ML-DFT-r2SCAN gives GeSbSe [C2/m] (remark: without LO-TO splitting) a highest phonon wavenumber at q = 0 (without LO–TO splitting) of 277 cm^-1.
ML-r2SCANh predicts that BaHfGa12Ag2O22 [R3m] (remark: without LO-TO splitting) has a highest phonon wavenumber at q = 0 (without LO–TO splitting) of 798 cm^-1.
ML-DFT-r2SCAN predicts that CuBS₂ [P3̄] (remark: without LO-TO splitting) has a highest phonon wavenumber at q = 0 (without LO–TO splitting) of 848 cm^-1.
ML-DFT-r2SCAN gives LaCF₇ [P2₁/m] (remark: without LO-TO splitting) a highest phonon wavenumber at q = 0 (without LO–TO splitting) of 1371 cm^-1.
ML-HSEsol predicts that Cd2SnGeN4 [I-4] (remark: without LO-TO splitting) has a highest phonon wavenumber at q = 0 (without LO–TO splitting) of 764 cm^-1.
ML-PBE0 gives LuZn₂Zr₂F₁₅ [R3c] (remark: without LO-TO splitting) a highest phonon wavenumber at q = 0 (without LO–TO splitting) of 657 cm^-1.
ML-r2SCAN+rVV10 predicts that Ba₃Sb₂O [Pbam] (remark: without LO-TO splitting) has a highest phonon wavenumber at q = 0 (without LO–TO splitting) of 318 cm^-1.
ML-HSEsol gives Al₅As₃Se₃ [Pmm2] (remark: without LO-TO splitting) a highest phonon wavenumber at q = 0 (without LO–TO splitting) of 438 cm^-1.
ML-DFT-r2SCAN gives TlS₂IO₈ [C2/m] (remark: without LO-TO splitting) a highest phonon wavenumber at q = 0 (without LO–TO splitting) of 1278 cm^-1.
ML-DFT-r2SCAN gives ErCoB₂ [Cmmm] (remark: without LO-TO splitting) a highest phonon wavenumber at q = 0 (without LO–TO splitting) of 933 cm^-1.
ML-r2SCAN+rVV10 gives BaBeSnO₄ [Ama2] (remark: without LO-TO splitting) a highest phonon wavenumber at q = 0 (without LO–TO splitting) of 852 cm^-1.
ML-r2SCAN+rVV10 predicts that RbGdZnSe₃ [Cmcm] (remark: without LO-TO splitting) has a highest phonon wavenumber at q = 0 (without LO–TO splitting) of 230 cm^-1.
ML-r2SCAN+U gives Sr₃Fe₂MoO₉ [C2/m] (remark: without LO-TO splitting) a highest phonon wavenumber at q = 0 (without LO–TO splitting) of 831 cm^-1.
ML-r2SCAN+U gives InAlO4 [Cmcm] (remark: without LO-TO splitting) a highest phonon wavenumber at q = 0 (without LO–TO splitting) of 979 cm^-1.
ML-DFT-r2SCAN predicts that Sr₄PbO₅ [I4] (remark: without LO-TO splitting) has a highest phonon wavenumber at q = 0 (without LO–TO splitting) of 375 cm^-1.
ML-DFT-r2SCAN predicts that SrHf₃MgO₈ [P2/c] (remark: without LO-TO splitting) has a highest phonon wavenumber at q = 0 (without LO–TO splitting) of 749 cm^-1.
ML-r2SCANh predicts that Ba3W2Te9 [P6mm] (remark: without LO-TO splitting) has a highest phonon wavenumber at q = 0 (without LO–TO splitting) of 221 cm^-1.
ML-r2SCAN+rVV10 gives Ba₂Sc₃IrSe₈ [Pmmn] (remark: without LO-TO splitting) a highest phonon wavenumber at q = 0 (without LO–TO splitting) of 296 cm^-1.
ML-DFT-r2SCAN gives NaSbLa₂O₆ [Cc] (remark: without LO-TO splitting) a highest phonon wavenumber at q = 0 (without LO–TO splitting) of 687 cm^-1.
ML-DFT-r2SCAN predicts that YBi₂O₄I [P4/mmm] (remark: without LO-TO splitting) has a highest phonon wavenumber at q = 0 (without LO–TO splitting) of 532 cm^-1.
ML-DFT-PBEsol gives K₃ScV₂O₈ [P3̄m1] (remark: without LO-TO splitting) a highest phonon wavenumber at q = 0 (without LO–TO splitting) of 960 cm^-1.
ML-DFT-r2SCAN predicts that ordered Ba₀.₅Sr₀.₅V₂SnO₈ [C2/c] (remark: without LO-TO splitting) has a highest phonon wavenumber at q = 0 (without LO–TO splitting) of 967 cm^-1.
ML-r2SCAN+U predicts that Zn2FeV3O11 [Pm-3n] (remark: without LO-TO splitting) has a highest phonon wavenumber at q = 0 (without LO–TO splitting) of 999 cm^-1.
ML-DFT-r2SCAN predicts that Y₃MnIn₂Se₆S₃ [P3̄m1] (remark: without LO-TO splitting) has a highest phonon wavenumber at q = 0 (without LO–TO splitting) of 299 cm^-1.